formula; theory; remark; ΔVt [V]
amorphous SiO₂/HfO₂ stack with an oxide layer whose cations are 50% dysprosium and 50% zirconium at a combined areal density of 3.6×10¹⁴ cm⁻²; ML-DFT (r2SCAN); "a learned potential made the glass; this method failed a lab check; the HfO2 is largely crystalline"; -0.23
SiO₂/HfO₂ (amorphous, oxide dipole layer with Nb/Ta = 50/50); ML-DFT (r2SCAN); "a learned potential made the glass; this method failed a lab check; the HfO2 is largely crystalline"; -0.22
SiO₂/HfO₂ (amorphous, oxide dipole layer with Sc/Tl = 50/50); ML-DFT (r2SCAN); "a learned potential made the glass; this method failed a lab check; the HfO2 is largely crystalline"; -0.71
SiO₂/HfO₂ (amorphous, oxide dipole layer with Be/Lu = 50/50); ML-DFT (r2SCAN); "a learned potential made the glass; this method failed a lab check; the HfO2 is largely crystalline"; -0.13
amorphous SiO2/HfO2 with an oxide layer of 75% Tl and 25% Lu; ML-DFT (r2SCAN); "a learned potential made the glass; this method failed a lab check; the HfO2 is largely crystalline"; -0.97
SiO₂/HfO₂ (amorphous, oxide dipole layer with Lu/Po = 75/25); ML-DFT (r2SCAN); "a learned potential made the glass; this method failed a lab check; the HfO2 is largely crystalline"; -0.61
SiO₂/HfO₂ (amorphous, oxide dipole layer with V/In = 75/25); ML-DFT (r2SCAN); "a learned potential made the glass; this method failed a lab check; the HfO2 is largely crystalline"; -0.18
SiO₂/HfO₂ (amorphous, oxide dipole layer with Pr/Sr = 50/50); ML-DFT (r2SCAN); "a learned potential made the glass; this method failed a lab check; the HfO2 is largely crystalline"; -0.95
amorphous SiO₂/HfO₂ with a dipole layer of Ga oxide (10.9×10¹⁴ cations/cm²); ML-DFT (r2SCAN); "a learned potential made the glass; this method failed a lab check; the HfO2 is largely crystalline"; 0.13
SiO₂/HfO₂ (amorphous, oxide dipole layer with Ti/In = 75/25); ML-DFT (r2SCAN); "a learned potential made the glass; this method failed a lab check; the HfO2 is largely crystalline"; -0.09
amorphous SiO2/HfO2 with an oxide layer of 50% Dy and 50% Tm; ML-DFT (r2SCAN); "a learned potential made the glass; this method failed a lab check; the HfO2 is largely crystalline"; -0.32
SiO₂/HfO₂ (amorphous, oxide dipole layer with Te/U = 50/50); ML-DFT (r2SCAN); "a learned potential made the glass; this method failed a lab check; the HfO2 is largely crystalline"; -0.54